Learned estimates of DFT results for materials that may not exist (not calculations):

Within ML-r²SCAN+U, monoclinic Ca3FeMo3WO12 (P21/m, monoclinic) is found to have a hole mass of 5.8 m_e.